# Predictions of a model fitted to DFT for materials that may not exist (not first-principles results)

Sn4Pd4Ca3 (space group Immm)
functional: ML-r2SCAN
absorptive part of the interband relative permittivity at 0.75 eV: 42.6

SnCuNiMg (space group F-43m)
functional: ML-r2SCAN
absorptive part of the interband relative permittivity at 0.75 eV: 8.5

Y5Au2Rh2 (space group Cmce)
functional: ML-r2SCAN
absorptive part of the interband relative permittivity at 0.75 eV: 51

InAu3Rb3 (space group C2/m)
functional: ML-r2SCAN
absorptive part of the interband relative permittivity at 0.75 eV: 25.9

Hf4BN3 (space group Pm-3m)
functional: ML-r2SCAN
absorptive part of the interband relative permittivity at 0.75 eV: 28.0

Pd3Tl (space group Pm-3m)
functional: ML-r2SCAN
absorptive part of the interband relative permittivity at 0.75 eV: 26.7

Ag2CaP2 (space group I4/mmm)
functional: ML-r2SCAN
absorptive part of the interband relative permittivity at 0.75 eV: 10.0

VFe6Zn (space group P4/mmm)
functional: ML-r2SCAN
absorptive part of the interband relative permittivity at 0.75 eV: 55

Au6AgScLa (space group Imm2)
functional: ML-r2SCAN
absorptive part of the interband relative permittivity at 0.75 eV: 48.3

Y3Lu4Hf6As3Ir3 (space group Cmcm)
functional: ML-r2SCAN
absorptive part of the interband relative permittivity at 0.75 eV: 42.5

TiSc2B6 (space group P6/mmm)
functional: ML-r2SCAN
absorptive part of the interband relative permittivity at 0.75 eV: 8.8

IrCa4 (space group I41/amd)
functional: ML-r2SCAN
absorptive part of the interband relative permittivity at 0.75 eV: 41.0

KPt2Zn4 (space group P4/mmm)
functional: ML-r2SCAN
absorptive part of the interband relative permittivity at 0.75 eV: 18.4

Au3Zr2Ta3 (space group Immm)
functional: ML-r2SCAN
absorptive part of the interband relative permittivity at 0.75 eV: 56

Ag3Ni4Pa3Ge9 (space group P-1)
functional: ML-r2SCAN
absorptive part of the interband relative permittivity at 0.75 eV: 47.9

Pt9PdAl2Y3 (space group R-3)
functional: ML-r2SCAN
absorptive part of the interband relative permittivity at 0.75 eV: 54

Ir5AgSc4 (space group P4/mmm)
functional: ML-r2SCAN
absorptive part of the interband relative permittivity at 0.75 eV: 56

PtTa2Al2 (space group I4/mmm)
functional: ML-r2SCAN
absorptive part of the interband relative permittivity at 0.75 eV: 30.5

Ag2Ti3Ge3 (space group P1)
functional: ML-r2SCAN
absorptive part of the interband relative permittivity at 0.75 eV: 39.4

Zn6PdRhY2 (space group Fm-3m)
functional: ML-r2SCAN
absorptive part of the interband relative permittivity at 0.75 eV: 52

InMg2N (space group R-3m)
functional: ML-r2SCAN
absorptive part of the interband relative permittivity at 0.75 eV: 20.6

Ru4Fe3V3Ta7Sc3 (space group Cm)
functional: ML-r2SCAN
absorptive part of the interband relative permittivity at 0.75 eV: 53

Ni5TiSb (space group P4/mmm)
functional: ML-r2SCAN
absorptive part of the interband relative permittivity at 0.75 eV: 45.0

Mo2SiC (space group P63/mmc)
functional: ML-r2SCAN
absorptive part of the interband relative permittivity at 0.75 eV: 40.9